About these data: all values are estimated by a machine-learned model of the named method and are neither calculated nor measured. Some random noise has been added.

For a system consisting of a layer of Pt(001) on a substrate of wolframite-type InTaO4(010) with 12.0 atoms of C per square nanometre sandwiched between them (remark: this method failed a lab check: a work of adhesion's change between two substrates), the ML-predicted r2SCAN+rVV10 film-substrate work of separation (including relaxation, with the impurity remaining on the surface where it is more stable) is 1.4 J/m².
[ML-predicted r2SCAN+rVV10] The film-substrate work of separation (including relaxation, with the impurity remaining on the surface where it is more stable) for Ag(111) deposited over 2.9 Zr atoms per square nanometre on TaN-ended ε-Fe2N-type Ta2N(-12-11) (remark: this method has passed no lab check, and failed one on pairs that react) is about 2.8 J/m2.
The short answer is that the ML-predicted r2SCAN+rVV10 relaxed interfacial work of separation for the Sb(0001)/GaN(11-20) (wurtzite structure) boundary decorated with B impurities at 2.6e14 cm⁻² (remark: this method failed its lab check) is about 0.7 J/m2.
With the ML-predicted r2SCAN+rVV10 functional, the film-substrate work of separation (including relaxation, with the impurity remaining on the surface where it is more stable) for Ir(001) on Nb2C(01-11) (anti-CdI2 structure) with a sheet density of 2.8e14 B atoms per cm² between them (remark: this method has passed no lab check, and failed one on pairs that react) works out to 5.1 J/m².
[ML-predicted r2SCAN] The work of separation after relaxation for an interface holding 7.3e14 atoms/cm² of H between Pb(001) and Sn-ended 211 MAX-type Zr2SnC(0001) (remark: not checked against measurements) is 0.3 J/m2.
The ML-predicted r2SCAN relaxed interfacial work of separation for Pt(111) in contact with rutile-type GeO2(110) across an interface containing H at 9.8 atoms per nm² (remark: not checked against measurements) is 0.2 J/m2.
Entry for Pt(111) deposited over 13.5 atoms of B per square nanometre on monoclinic tungsten trioxide-type WO3(010) (remark: not checked against measurements): ML-predicted r2SCAN relaxed work of separation = 1.2 J/m².
ML-predicted r2SCAN | a film of Sn(100) on Hf-ended HfB2(0001) (aluminium diboride structure) with 8.8e14 atoms/cm² of S at the interface (remark: not checked against measurements) | relaxed work of adhesion | 0.3 J/m²
Applied to an overlayer of Ta(110) on AlN(11-20) (wurtzite structure) with 3.1 atoms/nm² of C at the buried interface (remark: this method failed its lab check), ML-predicted r2SCAN+rVV10 gives the work of adhesion (energy per area to part the interface into relaxed surfaces, leaving the impurity where the energy is lower) as about 2.4 J/m2.
Evaluating the relaxed adhesion energy (work per area to split the interface, minimized over which surface keeps the impurity) for Ir(111) on PtCoO2(01-12) (delafossite structure) with 4.3e14 H atoms per square centimetre trapped beneath the film (remark: this method has passed no lab check, and failed one on pairs that react) with ML-predicted r2SCAN+rVV10 gives about 1.9 J/m².
The entry for a film of Sn(100) on TaC(001) (rock salt structure) with 11.9 atoms/nm² of Si at the interface (remark: this method has passed no lab check, and failed one on pairs that react) records the ML-predicted r2SCAN+rVV10 interfacial work of separation as about 1.1 J/m².
Next is the Sn(100)-on-rhombohedral MoB2-type MoB2(10-14) interface carrying F at a dose of 8.6e14 cm^-2 (remark: this method has passed no lab check, and failed one on pairs that react), where ML-predicted r2SCAN+rVV10 puts the relaxed separation work at about 0.7 J/m2.
With exchange and correlation described by ML-predicted r2SCAN, the work of adhesion (energy per area to part the interface into relaxed surfaces, leaving the impurity where the energy is lower) for an interface holding 5.6 atoms/nm² of O between Au(001) and Pd2Si(11-21) (Fe2P structure) (remark: not checked against measurements) is about 0.8 J/m2.
According to ML-predicted r2SCAN, the work of separation (relaxed, with the impurity staying on whichever surface gives the lower energy) for the Ti(0001)/CaF2(111) (fluorite structure) stack with C impurities at 6.7e14 cm⁻² between the layers (remark: not checked against measurements) equals 1.1 J/m2.
Evaluating the work of separation for Au(001) on baddeleyite-type HfO2(-111) with 5.7 atoms of O per square nanometre between them (remark: this method failed a lab check: a work of adhesion's change between two substrates) with ML-predicted r2SCAN+rVV10 gives 1.3 J/m².
